Estimates from a network trained on simulations (not simulated directly)

With ML-r²SCAN, we obtain for LiHfZrCuTe₄ [Pmm2] a √⟨v_F²⟩ of 3.2 ×10⁵ m/s. With ML-r2SCAN+rVV10, we obtain for Se₆H₈O₄ [P1] a hole density-of-states effective mass of 2.5 m_0. Calculations on BiIn₄SnS₈ [R3m] with ML-r2SCAN+rVV10 yield an interband ε_2 at 2 eV of 2.3. With ML-r²SCAN, we obtain for Y4IrPd2 [P4/nmm] a bare intraband plasma frequency ħω_p of 4.0 eV. With ML-r²SCAN, we obtain for Pr₂PtC [R3m] an interband ε_2 at 5 eV of 7.4. With ML-r²SCAN, we obtain for Ba₈Sr₇La [P2₁/m] a 700–1350 nm absorption cross section per volume of a sphere in water in the small-particle limit of 8.5 μm²/μm³. Calculations on a Xe(100)/Cu₂ZnSnS₄(100) heterostructure with ML-r2SCAN+rVV10 with HSE06 band edges yield a conduction band offset ΔE_c (positive if lower in Cu₂ZnSnS₄) of 3.9 eV. Calculations on VF [I41/amd] with ML-r²SCAN yield a V/N of 13 Å^3/atom. With ML-r2SCAN+rVV10, we obtain for Ac6CBi2N [Fm-3m] a longitudinal wave velocity of 3.3 km s⁻¹. With ML-r²SCAN, we obtain for Y₂AuGa₃ [R3] a ρ of 7.8 g/cm^3. With ML-r²SCAN, we obtain for Sc₂V₄In₃C₃ [C2/c] a ρλ product along the best axis of 23 ×10⁻¹⁶ Ω m². Calculations on GaVF₄ [C2/c] with ML-r2SCAN+U yield a Curie–Weiss θ of 19 K.